Neural-network predictions (not first-principles results):

Calculations on Ba3NbW2O9 (R-3m) with ML-r2SCAN yield a bulk modulus K of 172 GPa. With ML-r²SCAN+rVV10, we obtain for C10H12CuN4O4 (P4/mmm) a bulk modulus K of 22.0 GPa. Calculations on SrTh2H6 (Immm) with ML-r2SCAN yield a bulk modulus K of 73 GPa. Calculations on CaRhSb2 (P4/nmm) with ML-r2SCAN yield a bulk modulus K of 65 GPa.